Values estimated by a neural network for known or invented materials (not first-principles results)

At the ML-r2SCAN+rVV10 level, RbTlIn2TeSe3 (C2, #5) (temperature: 300) shows an isotropic average of the lattice thermal conductivity tensor at 300 K without isotopic disorder (phonon Boltzmann equation, r2SCAN meta-GGA) of 0.43 W m⁻¹ K⁻¹.
According to ML-r2SCAN, AlVO4 (I41/amd, #141) (temperature: 300) has an isotropic average of the lattice thermal conductivity tensor at 300 K without isotopic disorder (phonon Boltzmann equation, r2SCAN meta-GGA) of 8.3 W m⁻¹ K⁻¹.
According to ML-r2SCAN, Li3OI (Pm-3m, #221) has an isotropic average of the lattice thermal conductivity tensor at 300 K without isotopic disorder (phonon Boltzmann equation, r2SCAN meta-GGA) of 4.1 W m⁻¹ K⁻¹.
According to ML-r2SCAN+U, C3H11ClNOP (P-1, #2) (300 K) has an isotopically pure lattice thermal conductivity of 1.30 W m⁻¹ K⁻¹.
According to ML-r2SCAN, GaSi3N5 (Cm, #8) (temperature: 300) has an isotropic average of the lattice thermal conductivity tensor at 300 K without isotopic disorder (phonon Boltzmann equation, r2SCAN meta-GGA) of 69 W m⁻¹ K⁻¹.
At the ML-r2SCAN level, BiCdO3 (R3) shows an isotropic average of the lattice thermal conductivity tensor at 300 K without isotopic disorder (phonon Boltzmann equation, r2SCAN meta-GGA) of 2.60 W m⁻¹ K⁻¹.
At the ML-r2SCAN level, SrCa2Se3 (P-3m1, #164) (300 K) shows an isotopically pure lattice thermal conductivity of 9.0 W m⁻¹ K⁻¹.
At the ML-r2SCAN level, CuZn2InS4 (I-42m) (temperature: 300) shows an isotropic average of the lattice thermal conductivity tensor at 300 K without isotopic disorder (phonon Boltzmann equation, r2SCAN meta-GGA) of 14.7 W m⁻¹ K⁻¹.